A fitted model's guesses (not calculations)

Dy3Fe2Mn6Si7 [P-1, triclinic] | ML-r2SCAN | mean linear CTE at 300 K: 10.8 ppm/K
Ga6Ru2Zr3 [Pmmn, orthorhombic] | ML-r2SCAN, quasi-harmonic to first order | direction-averaged linear expansion coefficient αL(300 K) computed with the r2SCAN functional: 10.1 ppm/K
Ag2CaGa2Zn2 [P-6m2, hexagonal] | ML-r2SCAN | electrical resistivity at 300 K: 15.6 μΩ·cm
AuCa3Ga3Sn2 [P-62m, hexagonal] | ML-r2SCAN | electrical resistivity at 300 K: 37.8 μΩ·cm
Ca3MgO4 [Cmmm, orthorhombic], nitrogen on the oxygen site | ML-r2SCAN with HSE06 band edges (remark: further charges may be stable) | acceptor ionization energy (0/-): 2.45 eV
a-Sn0.8Ga0.2O1.9 on top of monolayer MoS2 | ML-r2SCAN with hybrid band edges (remark: a learned potential made the glass; this method failed a lab check) | conduction band offset (CBO, Sn0.8Ga0.2O1.9 relative to MoS2): -1.34 eV
AcBr3(11-20) covered by hexagonal La(0001) | ML-r2SCAN+rVV10 (remark: this method failed a lab check) | work of interfacial separation: 0.58 J/m²
Zr4Rh2PbSe7S4 [P213], (110) surface | ML-RPBE | ΔE_O (RPBE): 0.17 eV
In0.5Ga0.5As0.5Sb0.5/In0.375Al0.625As0.75Sb0.25 interface grown on InAs(001) | ML-HSE06 + SOC (remark: this method failed a lab check) | valence band offset ΔEv (positive if lower in In0.375Al0.625As0.75Sb0.25): 0.31 eV
Hf13La10N14 [I4mm, tetragonal] | ML-r2SCAN | bulk modulus B0: 128 GPa
P21/c As2Se3(010) on Fm-3m NaBr(100) | ML-r2SCAN+rVV10 with HSE06 band edges | valence band offset ΔEv (positive if lower in NaBr): 1.29 eV
BMgSc [R-3m, rhombohedral], (10-17) facet | ML-r2SCAN | surface energy γ: 1.25 J/m²